At the ML-r2SCAN+U level, PtCd6O8 (space group Fm-3m) shows a mean electron effective mass of 0.231 electron masses.